Output of a DFT surrogate for materials that may not exist (not simulated directly)

[ML-r²SCAN] Ca₁₂Eu₄CrSi₂Mo (No. 87), (112) surface plane: work function Φ = 2.60 eV